Predictions of a model fitted to DFT for possibly hypothetical materials

[ML-PBEsol + spin-orbit coupling] cubic Ti₃AsB [Pm3̄m, #221]: electrical resistivity at 300 K = 72 μΩ·cm
[ML-DFT-r2SCAN] rhombohedral ScThN₂ [R3̄m, #166]: electrical resistivity at 300 K = 20.5 μΩ·cm
[ML-DFT-r2SCAN] orthorhombic BaSi₆ [Cmcm, #63]: electrical resistivity at 300 K = 29.5 μΩ·cm
[ML-DFT-r2SCAN] monoclinic Sr₈Ga₂Ge [C2/m, #12]: electrical resistivity at 300 K = 120 μΩ·cm
[ML-DFT-PBEsol] tetragonal Ti₄VRh₃ [P4/mmm, #123]: electrical resistivity at 300 K = 36.6 μΩ·cm
[ML-DFT-PBEsol] orthorhombic Pd₅P₃ [Pnma, #62]: electrical resistivity at 300 K = 86 μΩ·cm
[ML-DFT-PBEsol] tetragonal GdNi₂B₂Co [I4/mmm, #139]: electrical resistivity at 300 K = 15.9 μΩ·cm
[ML-DFT-PBEsol] orthorhombic Zr₃Te₂S₃ [Pmmm, #47]: electrical resistivity at 300 K = 70 μΩ·cm
[ML-DFT-r2SCAN] orthorhombic GdPdIn [Pnma, #62]: electrical resistivity at 300 K = 48 μΩ·cm
[ML-DFT-r2SCAN] TaTc2 [P63/mmc]: electrical resistivity at 300 K = 126 μΩ·cm
[ML-DFT-PBEsol] trigonal Hf₂ZrSn₃ [P3̄m1, #164]: electrical resistivity at 300 K = 31.3 μΩ·cm
[ML-DFT-r2SCAN] orthorhombic SbPdSi [Pnma, #62]: electrical resistivity at 300 K = 33.9 μΩ·cm
[ML-DFT-r2SCAN] monoclinic Cr₆Rh₂O [P2₁/c, #14]: electrical resistivity at 300 K = 110 μΩ·cm
[ML-DFT-PBEsol] tetragonal Ti₄CrIr₃ [P4/mmm, #123]: electrical resistivity at 300 K = 24.6 μΩ·cm
[ML-DFT-r2SCAN] rhombohedral Ta₃N₂ [R3̄m, #166]: electrical resistivity at 300 K = 20.2 μΩ·cm
[ML-DFT-r2SCAN] LuMg2 [P63/mmc]: electrical resistivity at 300 K = 26.9 μΩ·cm
[ML-PBEsol + spin-orbit coupling] monoclinic Cu₂CTe₃ [C2/m, #12]: electrical resistivity at 300 K = 55 μΩ·cm
[ML-DFT-r2SCAN] HfSc2B6 [P6/mmm]: electrical resistivity at 300 K = 8.5 μΩ·cm
[ML-DFT-r2SCAN] cubic MnAl₂ [Fm3̄m, #225]: electrical resistivity at 300 K = 24.3 μΩ·cm
[ML-DFT-PBEsol] CrFeCoAl [P4/nmm]: electrical resistivity at 300 K = 59 μΩ·cm
[ML-DFT-r2SCAN] Ti2In2N [P-3m1]: electrical resistivity at 300 K = 25.9 μΩ·cm
[ML-DFT-r2SCAN] cubic Laves phase yttrium dialuminide: electrical resistivity at 300 K = 29.1 μΩ·cm
[ML-DFT-r2SCAN] hexagonal HoSc₃Mn₁₅Zn₅ [P6/mmm, #191]: electrical resistivity at 300 K = 105 μΩ·cm
[ML-DFT-r2SCAN] hexagonal Tb₂GaCo₂TeH₃ [P6₃/mmc, #194]: electrical resistivity at 300 K = 63 μΩ·cm
[ML-DFT-r2SCAN] DyYFe4 [F-43m]: electrical resistivity at 300 K = 36.0 μΩ·cm
[ML-DFT-PBEsol] rhombohedral LiGa₃ [R32, #155]: electrical resistivity at 300 K = 30.4 μΩ·cm
[ML-DFT-r2SCAN] Ti4NiZn [P4/mmm]: electrical resistivity at 300 K = 42.3 μΩ·cm
[ML-DFT-r2SCAN] rhombohedral MgIn₅S₈ [R3̄m, #166]: electrical resistivity at 300 K = 80 μΩ·cm
[ML-DFT-PBEsol] hexagonal IrNiAs [P6̄2m, #189]: electrical resistivity at 300 K = 40.5 μΩ·cm
[ML-DFT-r2SCAN] tetragonal Sc₂Si [I4/mcm, #140]: electrical resistivity at 300 K = 47 μΩ·cm
[ML-DFT-r2SCAN] rhombohedral Li₈Mg₂Ta₃Ge₈ [R3, #146]: electrical resistivity at 300 K = 61 μΩ·cm
[ML-PBEsol + spin-orbit coupling] Hf2Ga2N [P-1]: electrical resistivity at 300 K = 37.1 μΩ·cm